# Learned estimates of DFT results for possibly hypothetical materials (not calculations)

trigonal YAlTeO<sub>6</sub> in P-31c, single Y ↔ Te site swap, charge: 0 by ML-r2SCAN → energy to exchange two nearby atoms 5.03 eV
RbInSe2 in P63/mmc, (10-11) surface, from the bulk band edges by ML-HSE06 → ionization energy 4.96 eV
tetragonal ThNI in P4/nmm, Bi<sub>Th</sub> defect by ML-DD-RSH-CAM (remark: further charges may be stable) → transition level above valence band (+1/0) 1.08 eV
ZnS<sub>0.3125</sub>Se<sub>0.6875</sub>/In<sub>0.3125</sub>Al<sub>0.4375</sub>Ga<sub>0.25</sub>As<sub>0.75</sub>P<sub>0.25</sub> heterojunction on a (001) GaAs substrate by ML-HSE06+SOC (remark: this method failed a lab check) → electron barrier from the first layer into the second 0.16 eV